| formula | space group | system | theory | migration barrier [eV] |
|---|---|---|---|---|
| RaV2O4 | P21/c | Ra vacancy (Va_{Ra}) diffusion, ion charge: 2, path: the easiest | ML-r²SCAN+U on a learned potential's paths | 1.4 |
| C10H16N4O2 | P-1 | O hopping between interstitial positions, path: the easiest | ML-r²SCAN on a learned potential's paths | 0.6 |